Estimates, from a fitted model

# ML-estimated Debye temperature [K]
ScAsRh [P-62m, No. 189]: 290
W0.882Mn0.098Ni0.01Fe0.01: 350
Ge2Au: 240
Y2B5Pd13.5Ge0.5: 290
Pd5AgAs: 260
CaAuCo: 230
Ni0.95Co0.05: 470
Fe3Se: 280
EuCo0.18C5.82: 460
Mn0.94Cd0.06O: 480
Y2MgSi2: 450
Cr5Sb: 400
NiSb3O: 220
Tl2Pd3O4: 200
RuSi2: 600
Eu5InGe3: 200